Output of a DFT surrogate for possibly hypothetical materials (not simulated directly).

At the ML-r2SCAN+rVV10 level, GdBiRuO5 in I-43m shows a volume of 14 Å³ per atom.